Nd3Al5Mg5 in C2/m, (100) surface / ML-RPBE / adsorption energy of atomic hydrogen at the GGA-RPBE level -0.44 eV
Ta3Mn8In in P3m1, No. 156, (11-20) facet / ML-r²SCAN / Ead of O using r²SCAN -2.39 eV
Sc3ZrAu4 in R-3m, No. 166, (11-20) facet / ML-r²SCAN / E_ads of NH3 (r2SCAN) -1.18 eV
VNiIr2 in P4/mmm, No. 123, (111) facet / ML-RPBE / energy of adsorption of CH3 (GGA-RPBE) 0.48 eV
Mn2GaRu4Se in I4/mmm, No. 139, (103) facet / ML-RPBE / energy of adsorption of OH (GGA-RPBE) -0.33 eV
Pd6TlBi11 in Cm, (100) surface / ML-RPBE / energy of adsorption of HCOO (GGA-RPBE) -0.58 eV
MgIrO4 in P2/c, No. 13, (010) facet / ML-RPBE / adsorption energy of atomic hydrogen at the GGA-RPBE level -1.18 eV
Ti2B2C in P63/mmc, No. 194, (11-24) facet / ML-r²SCAN / Ead of S using r²SCAN -2.98 eV
V3Si4Ga in R-3m, No. 166, (11-20) facet / an ML model of the study of adsorption in HSE06+D4 (starting from r²SCAN's structures) / E_ads of NH3 (HSE06+D4) -1.18 eV
Gd2Ga2Co2Ni9Au2 in Pm, No. 6, (010) facet / ML-RPBE / energy of adsorption of CO (GGA-RPBE) -1.68 eV
Ru2ZrBi in Fm-3m, No. 225, (110) facet / ML-RPBE / adsorption energy of atomic carbon at the GGA-RPBE level 1.80 eV
Y2AgZn3Ga4 in P-4m2, No. 115, (100) facet / ML-RPBE / adsorption energy of atomic hydrogen at the GGA-RPBE level -0.26 eV
Y2VPd9 in P4/mmm, No. 123, (112) facet / an ML model of the study of adsorption in HSE06 (starting from r²SCAN+rVV10's structures) / energy of hydrogen adsorption with the Heyd–Scuseria–Ernzerhof (HSE06) functional -0.89 eV
lanthanum pentanickel (LaNi5) in P6/mmm, No. 191, (10-10) facet / an ML model of the study of adsorption in HSE06+D4 (starting from r²SCAN's structures) / E_ads of COOH (HSE06+D4) -2.51 eV
YScS3 in P63/mmc, (20-21) surface / ML-RPBE / adsorption energy of atomic hydrogen at the GGA-RPBE level 0.52 eV
HfPd3Au2 in Cmmm, (110) surface / an ML model of the study of adsorption in HSE06+D4 (starting from r²SCAN's structures) / E_ads of COOH (HSE06+D4) -1.31 eV